Estimates, from a fitted model

Columns: ML-estimated melting temperature [K]; ML-estimated thermal conductivity [W/(m K)]; ML-estimated enthalpy of formation ΔH_f [eV per atom]; ML-estimated volume per atom V₀ [Å³]; ML-estimated bulk modulus [gigapascals]
HgNa2GeSe4 (Pmn2_1, No. 31), 919, 0.58, -0.70, 26.6, 28.6
In2BaGeSe6, 1162, 0.54, -0.95, 28.4, 34.1
ScI3, 1009, 1.2, -1.40, 38.3, 13.9
Ag2CdTiSe4, 1040, 0.49, -0.60, 25.5, 42.5
Mg2Hf (Fd-3m, No. 227), 1258, 24, -0.01, 22.1, 64
Cs0.8Rb1.2, 324, 24, -0.05, 98.9, 2.28
I2O7, 465, 5.6, -0.14, 14.39, 28.2
Re4Tm2Ge2O21, 1165, 2.1, -2.11, 15.18, 49.7
Zn3Sb4In2S16, 912, 1.0, -0.47, 24.3, 25.8
SnK3Br7, 682, 0.51, -1.49, 33.6, 11.9
Yb2Cs3Cl9, 1011, 0.9, -2.51, 31.6, 17.8
SrBr5, 513, 0.58, -1.24, 34.4, 13.8
BaTe0.5Se0.5 (Fm-3m, No. 225), 1988, 3.6, -2.18, 38.9, 36.2
AgNaS, 1102, 0.9, -0.70, 20.1, 44.8
HoBrO, 1703, 3.4, -3.29, 19.86, 46.6
Li2SiC2N2O4, 841, 3.2, -1.64, 11.47, 43.2
Ca6CBrN5, 1634, 3.1, -1.23, 17.54, 68
In2Ca3F12, 1307, 2.5, -3.53, 13.23, 68
IrLa, 1787, 22, -0.65, 23.4, 97
I5K2La, 818, 0.54, -1.71, 42.4, 13.7
CuGe, 735, 53, 0.00, 15.12, 102
AlAg2Cl5, 512, 0.42, -1.26, 25.2, 18.1
LuF, 1742, 8, -2.76, 16.58, 83
Na2SiS3, 977, 1.6, -1.23, 22.7, 27.9